Within ML-r²SCAN, CeRuC2 [Amm2] is found to have a shear modulus of 66 GPa. PtZrSb [P21/c] was studied in ML-r²SCAN, where its shear modulus equals 48.7 GPa.